Estimates for ideal, clean interfaces

surrogate r2SCAN+rVV10 run on R-3m Ba3V2O8(0001) on P63/mmc K3Sb(0001) finished: work of separation per unit area = 0.9 J m-2
surrogate r2SCAN+rVV10 run on Fm-3m Pt(111) on R-3c ScBO3(10-14) (remark: this method failed a lab check: work of separation) finished: work of separation per unit area = 0.9 J m-2
surrogate r2SCAN+rVV10 run on CdS (10-10) [P6_3mc] with a LaRh (010) [Cmcm] overlayer (remark: this method failed a lab check: work of separation) finished: work of separation per unit area = 1.7 J m-2
surrogate r2SCAN+rVV10 run on TlAlF4 (001) [P4/mmm] with a LaNi2 (100) [Fd-3m] overlayer (remark: this method failed a lab check: work of separation) finished: work of separation per unit area = 1.8 J m-2
surrogate r2SCAN+rVV10 run on Fd-3m YRh2(100) on Cmcm ZrGe2(021) finished: work of separation per unit area = 3.1 J m-2
surrogate r2SCAN+rVV10 run on ScNiSb (100) [F-43m] with a KHgF3 (100) [Pm-3m] overlayer finished: work of separation per unit area = 3 J m-2
surrogate r2SCAN+rVV10 run on CuScO2 (11-20) [P6_3/mmc] with a PbTiO3 (100) [Pm-3m] overlayer finished: work of separation per unit area = 1.5 J m-2
surrogate r2SCAN+rVV10 run on Pm-3m Cu3Au(111) on I4/mmm MoSi2(110) finished: work of separation per unit area = 3.2 J m-2